Estimated by a model fitted to DFT

At the ML-estimated HSE06 level, Zr on Ga's site next to interstitial Li in β-Ga2O3 (space group C2/m) shows an energy lowering upon pairing, Zr_Ga(+1) + Li_i(+1) → Zr_Ga–Li_i(+2) of -0.39 eV.

According to ML-predicted HSE06, a Li interstitial beside Na on the Cu site in cuprite Cu2O has a binding energy for Na_Cu(0) + Li_i(0) → Na_Cu–Li_i(0) of -0.06 eV.

At the ML-HSE06 level, the Ti_Si-H_i pair in zinc-blende SiC shows a pair binding energy at total charge -1 of 0.62 eV.

At the ML-HSE06 level, the 1NN complex of a single Te atom replacing N with a vacancy left by a missing N atom in beta-Si3N4 (space group P63/m) shows a complex binding energy for total charge -2 of 2.64 eV.

According to surrogate HSE06, Cu on Ga's site next to Zr on Ga's site in zinc-blende GaAs has a binding energy (positive if they attract) (Cu_Ga(-1) + Zr_Ga(+1) → Cu_Ga–Zr_Ga(0)) of 0.38 eV.

According to ML-estimated HSE06, the Mg_Hf-P_Hf complex in monoclinic HfO2 has a binding energy (attraction positive) for Mg_Hf(-2) + P_Hf(-1) → Mg_Hf–P_Hf(-3) of 0.11 eV.

At the ML-predicted HSE06 level, the 1NN complex of interstitial Ni with the Ti monovacancy in anatase TiO2 shows a binding energy associated with v_Ti(-4) + Ni_i(+1) → v_Ti–Ni_i(-3) of 1.42 eV.

At the ML-HSE06 level, tantalum replacing a germanium atom beside tin at a germanium site in quartz-type GeO2 shows a binding energy for E_F pinned at the host's own trapped hole's level of -0.02 eV.

According to ML-estimated HSE06, the Ni_i defect adjacent to H at an interstitial site in wurtzite BeO (space group P63mc) has a stabilization energy of the pair in H_i(-1) + Ni_i(0) → H_i–Ni_i(-1) of 0.6 eV.

At the surrogate HSE06 level, substitutional Zn on the Sn site directly beside Ge occupying one Sn site in rutile SnO2 (space group P42/mnm) shows a neutral-state association energy of 0.4 eV.

According to ML-HSE06, an interstitial Fe atom and S occupying one Si site on neighbouring sites in silicon has a binding energy (positive if they attract) (between neutral defects) of 0.96 eV.

At the surrogate HSE06 level, a complex of tellurium replacing a selenium atom and tellurium at a selenium site in zinc-blende ZnSe (space group F-43m) shows a binding energy (positive if they attract) (Fermi level at the conduction band's bottom) of 0.06 eV.

At the surrogate HSE06 level, a complex of substitutional Sn on the Sc site and the Ti_Sc substitutional defect at nearest-neighbour separation in cubic Sc2O3 shows a binding energy evaluated at the conduction band's bottom of -0.02 eV.

According to surrogate HSE06, a complex of an extra, interstitial H atom and a K atom at an interstitial site in ZnTe (space group F-43m) has a complex binding energy for total charge 0 of 0.63 eV.

At the surrogate HSE06 level, one F atom in place of a host O atom in the first coordination shell of an extra In atom between lattice sites in c-In2O3 shows an energy gain upon F_O(+1) + In_i(+1) + e⁻ → F_O–In_i(+1) of -0.07 eV.

At the ML-HSE06 level, Na at a site normally held by Al and Li substituting for Al side by side in alpha-Al2O3 (space group R-3c) shows a complex binding energy for total charge +1 of 1.7 eV.

At the ML-HSE06 level, Ta on Mo's site next to interstitial vanadium (V, which isn't a vacancy) in 2H-MoS2 (space group P63/mmc) shows a binding energy Eb for neutral defects (energy released on pairing) of 1.81 eV.

At the ML-predicted HSE06 level, As on Ge's site next to F on Ge's site in germanium shows a binding energy for all-neutral constituents of 1.54 eV.

At the ML-estimated HSE06 level, boron on the silicon site paired with a fluorine atom at an interstitial site in zircon, ZrSiO4 shows a binding energy associated with B_Si(0) + F_i(+1) → B_Si–F_i(+1) of 1.56 eV.

At the surrogate HSE06 level, a nearest-neighbor pair of an extra, interstitial Na atom and Zn substituting for Si in Si2N2O (space group Cmc21) shows a neutral binding energy of 6.13 eV.

According to estimated HSE06, a nearest-neighbor pair of an O_i interstitial and phosphorus replacing a nitrogen atom in wurtzite GaN (space group P63mc) has a fixed-charge binding energy (q = +3) of 2.08 eV.

At the ML-predicted HSE06 level, Hf in place of one In atom next to N at a P site in ZB InP shows an energy gain upon Hf_In(+1) + N_P(0) → Hf_In–N_P(+1) of 0.05 eV.

At the surrogate HSE06 level, a vacant B site directly beside the Se_N substitutional defect in bulk hexagonal BN shows a binding energy evaluated at the valence band's top of 4.35 eV.

According to surrogate HSE06, I on the O sublattice and a single Si atom replacing Ce side by side in ceria (CeO2) (space group Fm-3m) has a binding energy for I_O(+1) + Si_Ce(0) → I_O–Si_Ce(+1) of 1.54 eV.